Machine-learning estimates for possibly hypothetical materials (not simulated directly):

[ML-r²SCAN] BaSrYTaO₆ (space group Pc): ε(0) = 29.9
[ML-r2SCAN and HSE06] NaSn₂(AsO₄)₃ (space group R3̄c): ε(0) = 7.8
[ML-r²SCAN] magnesium silicon phosphide (space group I4̄2d): ε(0) = 10.1
[ML-r2SCAN+U and HSE06] Na3Cd2FeO6 (space group C2/m): ε(0) = 13.3
[ML-r2SCAN and r2SCAN+rVV10] InGaTeO₆ (space group P321): ε(0) = 11.3
[ML-r²SCAN] YV2PO9 (space group P42/mnm): ε(0) = 9.7
[ML-r²SCAN] K₄MoO₅ (space group P1̄): ε(0) = 8.9
[ML-HSE] Sr₆ThO₈ (space group Fm3̄m): ε(0) = 14.8
[ML-B3LYP] Sr₂WO₅ (space group Pnma): ε(0) = 22.0
[ML-r²SCAN] CaHf₃SnSe₃O₁₈ (space group R3c): ε(0) = 10.6
[ML-r²SCAN] SMoO6 (space group R-3m): ε(0) = 40.9
[ML-r2SCANh] Li₂Si(CN₂)₃ (space group R3̄c): ε(0) = 10.2
[ML-r²SCAN] Na₂PtC₂ (space group P3̄m1): ε(0) = 14.2
[ML-HSE] lithium metavanadate (space group R3c): ε(0) = 24.6
[ML-r²SCAN] CdZn15Si8O40 (space group P1): ε(0) = 6.38
[ML-r²SCAN] Sr6Al3Ga3Ge17O51 (space group P-1): ε(0) = 11.7
[ML-r2SCANh] LiCdGaO₃ (space group P1̄): ε(0) = 7.8
[ML-r²SCAN] Li4Ba3Si2N6 (space group C2/m): ε(0) = 21.0
[ML-r2SCAN and r2SCAN+rVV10] NaTlIn₂Se₄ (space group R3̄m): ε(0) = 27.4
[ML-r²SCAN] Sr₂Ca₂B₂N₄O (space group Cmce): ε(0) = 13.3
[ML-r2SCAN+U and PBEsol+U] NiAlF₆ (space group R3̄): ε(0) = 6.26
[ML-r²SCAN] FeGe₂P₃ (space group Cc): ε(0) = 21.7
[ML-r2SCAN+U, with HSE06's ε∞] Mg₂Be₄Si₃Se₈O₄ (space group P1): ε(0) = 7.4
[ML-r2SCAN and r2SCAN+rVV10] SnP₂O₄ (space group P6₃/m): ε(0) = 8.9